Estimates for ideal, clean interfaces

compound & theory & work of separation [J/m²] \\
\hline
β-CdUO$_4$(010)/cubic potassium chloride (100) junction & ML-predicted r2SCAN+rVV10 & 0.3 \\